According to ML-r²SCAN, trigonal Sc2AlAu (space group P-3c1) has a vibrational free energy (600 K) of -167 meV/atom. According to ML-r2SCAN+U, tetragonal Na2KCrF6 (space group I4/m) has a vibrational free energy (600 K) of -104 meV/atom.